Rough figures, taken from calculations and perturbed at random

| compound | symmetry | system | functional | remark | result |
|---|---|---|---|---|---|
| 4H-silicon carbide | - | complex formed by F at an interstitial site and B replacing Si (F_i–B_Si) | approximate hybrid DFT (HSE06) | B_Si–F_i can rearrange into a lower defect | binding energy (positive if they attract) (between neutral defects) 3.74 eV |
| hafnia | Pca21, #29 | complex formed by Ta replacing Hf and N replacing O (Ta_Hf–N_O) | approximate hybrid DFT (HSE06) | some electrons of N_O–Ta_Hf(-3) may be the host's own | transition level below conduction band (-1/-3) 0.27 eV |